Learned estimates of DFT results for real and hypothetical materials.

When the Ag_Ba–Ba_Ag double antisite in AgBa2C (Pbam) (charge: 0) is calculated with ML-DFT (r2SCAN), the energy to exchange two nearby atoms is 2.4 eV.
When Al and Sn on each other's sites in Sc10Al3Sn9 (Cm) (charge: 0) is calculated with ML-DFT (r2SCAN), the energy to exchange two nearby atoms is 0.1 eV.
When the Ni_Ge–Ge_Ni double antisite in nickel germanate (Pnma) (charge: 0) is calculated with ML-r²SCAN+U, the energy to exchange two nearby atoms is 2.8 eV.
We ran ML-DFT (r2SCAN) on the S_Mo–Mo_S double antisite in Mo15S19 (P6_3/m) (charge: 0) and found that its energy to exchange two nearby atoms is 3.8 eV.
We ran ML-DFT (r2SCAN) on the Ba_Rh–Rh_Ba double antisite in Rh4BaO7 (P6_3/m) (charge: 0) and found that its energy to exchange two nearby atoms is 5.7 eV.
We ran ML-DFT (r2SCAN) on the Sn_Au–Au_Sn double antisite in Sn9Au6Li (P3m1) (charge: 0) and found that its energy to exchange two nearby atoms is 0.7 eV.
When Mn and W on each other's sites in Ba2MnWO6 (Fm-3m) (charge: 0) is calculated with ML-r²SCAN+U, the energy to exchange two nearby atoms is 3.3 eV.
We ran ML-DFT (r2SCAN) on the Cu_S–S_Cu double antisite in Cu2La5S (I4/mcm) (charge: 0) and found that its energy to exchange two nearby atoms is 0.9 eV.
When the Tb_Al–Al_Tb double antisite in Al2TbGe2 (P-3m1) (charge: 0) is calculated with ML-DFT (r2SCAN), the energy to exchange two nearby atoms is 2.3 eV.
When Al and Fe on each other's sites in Fe3AlC (R-3m) (charge: 0) is calculated with ML-DFT (r2SCAN), the energy to exchange two nearby atoms is 1.5 eV.
When the La_Al–Al_La double antisite in lanthanum aluminate (P-1) (charge: 0) is calculated with ML-DFT (r2SCAN), the energy to exchange two nearby atoms is 3.4 eV.
When the Ge_Zr–Zr_Ge double antisite in Zr2GeAs3 (P-4m2) (charge: 0) is calculated with ML-DFT (r2SCAN), the energy to exchange two nearby atoms is 2.6 eV.